To the reader: each result here is what a machine-learned model estimates the named functional would give, not a calculation or measurement. Some random noise has been added.

In estimated HSE06, the pair binding energy for neutral defects (> 0 is attractive) associated with a substitutional Ca impurity at the B site paired with Cl in an interstitial position in cubic boron arsenide (F-43m) is 2.7 eV.
Estimated HSE06 predicts the pairing energy (neutral defects, isolated defects minus complex) for the Moᵢ-Li_Al complex in rhombohedral perovskite LAO to be 7.40 eV.
Based on estimated HSE06, the binding energy Eb (neutral pair from neutral constituents, energy cost of separating the pair) for the Coᵢ-Ti_{Hf} associate in o-hafnium(IV) oxide (No. 29) is estimated at about 1.8 eV.
Based on estimated HSE06, the pair binding energy for the Sb_Se substitutional defect and the Sb_Se substitutional defect on neighbouring sites in 1L MoSe2 (remark: all defects neutral) is estimated at 0.22 eV.
With estimated HSE06, the defect-pair binding energy (all species neutral, positive for attraction) for the nearest-neighbour pair of As at a site normally held by S and an added Co atom on top of the layer in 1L MoS2 is 2.02 eV.
Result for Ba on B's site next to Ni on B's site in h-BN (P63/mmc), estimated HSE06 level, binding energy of the complex (energy released on pairing) for neutral pair from neutral constituents: 1.67 eV.
Checked the estimated HSE06 binding energy (positive if they attract) (between neutral defects) for a defect pair of a Sb substitutional on O and a W interstitial defect in tetragonal ZrSiO4 (I4_1/amd) and got 3.8 eV.
Question: For an yttrium monovacancy paired with a substitutional phosphorus impurity at the oxygen site in C-type Y2O3, what is the binding energy (positive if they attract) (between neutral defects) in estimated HSE06? Answer: 5.2 eV.
Evaluating the E_bind (isolated defects minus complex) for neutral pair from neutral constituents for a pair made of substitutional Ru on the Cu site and a Hf interstitial defect (Ru_{Cu}–Hfᵢ) in Cu₂O (Pn3̄m) with estimated HSE06 gives about 1.1 eV.
Checked the estimated HSE06 Eb (neutral pair from neutral constituents, > 0 is attractive) for the Liᵢ–Feᵢ complex in zinc-blende gallium(III) arsenide (F4̄3m, No. 216) and got 0.82 eV.
Question: For Re on Ce's site next to interstitial F in ceria (CeO2) (Fm-3m), what is the pairing energy for neutral defects (energy released on pairing) in estimated HSE06? Answer: about 0.8 eV.
If estimated HSE06 is used for a pair made of Si-site Bi and C-site S in 3C-carborundum (#216), the resulting association energy for neutral pair from neutral constituents (isolated defects minus complex) is 0.6 eV.
The binding energy of the complex for neutral pair from neutral constituents (isolated defects minus complex) obtained with estimated HSE06 for a vacancy–Ag defect pair (VZr–AgZr) in monoclinic ZrO2 (No. 14) is 0.84 eV.
